Estimated by a model fitted to DFT

When P4/mmm FeNi(100) on Fm-3m KCl(110) is calculated with ML-predicted r2SCAN+rVV10 (remark: this method failed a lab check: work of separation), the work of separation W_sep is 0.68 J/m².

We ran ML-predicted r2SCAN+rVV10 on NdZn(110) (Pm-3m) with a Cu3Au(110) (Pm-3m) overlayer and found that its work of separation W_sep is 2.84 J/m².

We ran ML-predicted r2SCAN+rVV10 on Pt(100) (Fm-3m) with a LiZn(110) (Fd-3m) overlayer and found that its work of separation W_sep is 4.3 J/m².

When PrAlO3(01-12) (R-3c) with a SrWO4(001) (I41/a) overlayer is calculated with ML-predicted r2SCAN+rVV10, the work of separation W_sep is 1.31 J/m².